Properties predicted by machine learning

ML-r2SCAN run on YRu3Si4 (P63/m), Si and Ru on each other's sites, charge: 0 finished: defect formation energy E_form of a closely spaced antisite pair = 2.9 eV